Rough figures, taken from calculations and perturbed at random.

The table lists the approximate r2SCAN+rVV10 with HSE06 band edges E$_{v}$(film) - E$_{v}$(substrate) for cubic InP(110) on a monoclinic Te$_{2}$O$_{5}$(001) substrate as about 1.52 eV.
For the E$_{v}$(film) - E$_{v}$(substrate) of the monoclinic SrSiO3(10-1)/cubic Tl2PtCl6(100) heterojunction, approximate r2SCAN+rVV10 with HSE06 band edges yields -0.11 eV.
The E$_{v}$(film) - E$_{v}$(substrate) for tetragonal PbTiO$_{3}$(100) on a rhombohedral YOF(0001) substrate, according to approximate r2SCAN+rVV10 with HSE06 band edges, is 2.04 eV.
Approximate r2SCAN+rVV10 with HSE06 band edges E$_{v}$(film) - E$_{v}$(substrate) for rhombohedral Bi$_{2}$Te$_{3}$(0001) on a hexagonal MoSe$_{2}$(0001) substrate: about -0.52 eV.
Using approximate r2SCAN+rVV10 with HSE06 band edges, we find that the E$_{v}$(film) - E$_{v}$(substrate) for cubic ZnSe$_{2}$(100) on a tetragonal LaOF(001) substrate is 2.9 eV.
